Formula	Case	Theory	Heat of solution with respect to the pure elemental solute [eV]
fcc copper	Sc in dilute solid solution	ML-r²SCAN	0.03